At the ML-r2SCAN level, non-crystalline 61.3La2O3·22.6SiO2·16.1HfO2 (remark: a learned potential made the glass) shows a static dielectric constant of 23. At the ML-r2SCAN level, non-crystalline 72.4La2O3·27.6HfO2 (remark: a learned potential made the glass) shows a static dielectric constant of 26. At the ML-r2SCAN level, non-crystalline As26Sb34Te40 (remark: a learned potential made the glass) shows a static dielectric constant of 40. At the ML-r2SCAN level, non-crystalline 83.7HfO2·16.3Ga2O3 (remark: a learned potential made the glass) shows a static dielectric constant of 17. At the ML-r2SCAN level, amorphous In64Al22W7Zn7 oxide (remark: a learned potential made the glass) shows a static dielectric constant of 15. At the ML-r2SCAN level, non-crystalline 70.5Nb2O5·21.4SiO2·8Ta2O5 (remark: a learned potential made the glass) shows a static dielectric constant of 19. According to ML-r2SCAN, amorphous Hf92Zn8 oxide (remark: a learned potential made the glass) has a static dielectric constant of 19. According to ML-r2SCAN, non-crystalline 62.7SiO2·18.3B2O3·18.9HfO2 (remark: a learned potential made the glass) has a static dielectric constant of 5.1. At the ML-r2SCAN level, non-crystalline 62.1SiO2·26.2In2O3·11.7Y2O3 (remark: a learned potential made the glass) shows a static dielectric constant of 11. According to ML-r2SCAN, amorphous Si62N33B5 at 2.603 g/cm³ (remark: a learned potential made the glass) has a static dielectric constant of 14. According to ML-r2SCAN, amorphous Hf83Zr13Ag4 oxide (remark: a learned potential made the glass) has a static dielectric constant of 20. According to ML-r2SCAN, amorphous Si54La36Ca10 oxynitride with 20% N (remark: a learned potential made the glass) has a static dielectric constant of 14. According to ML-r2SCAN, amorphous Hf46Ta27Al27 oxide (remark: a learned potential made the glass) has a static dielectric constant of 16. At the ML-r2SCAN level, non-crystalline Ti0.6Si0.34Ba0.06O0.776N0.776 (remark: a learned potential made the glass) shows a static dielectric constant of 21. According to ML-r2SCAN, non-crystalline Si0.72Y0.21Al0.07O1.447N0.276 (remark: a learned potential made the glass) has a static dielectric constant of 8. According to ML-r2SCAN, amorphous Bi48Zr47La5 oxide (remark: a learned potential made the glass) has a static dielectric constant of 25. According to ML-r2SCAN, non-crystalline 54.7GeO2·24.2Ta2O5·21.1ZrO2 (remark: a learned potential made the glass) has a static dielectric constant of 12. At the ML-r2SCAN level, amorphous In38Si35Ga27 oxide (remark: a learned potential made the glass) shows a static dielectric constant of 10. At the ML-r2SCAN level, amorphous Zn41Sn36In23 oxide (remark: a learned potential made the glass) shows a static dielectric constant of 15. At the ML-r2SCAN level, amorphous La54Si46 oxide (remark: a learned potential made the glass) shows a static dielectric constant of 15. According to ML-r2SCAN, non-crystalline 53.8B2O3·34.9Al2O3·11.3HfO2 (remark: a learned potential made the glass) has a static dielectric constant of 5.9. According to ML-r2SCAN, non-crystalline (SnO2)0.692(ZnO)0.227(In2O3)0.081 (remark: a learned potential made the glass) has a static dielectric constant of 15. At the ML-r2SCAN level, non-crystalline 29.7Sc2O3·55.1TiO2·15.2Nb2O5 (remark: a learned potential made the glass) shows a static dielectric constant of 25. At the ML-r2SCAN level, amorphous Nb50Se36Al14 oxide (remark: a learned potential made the glass) shows a static dielectric constant of 15.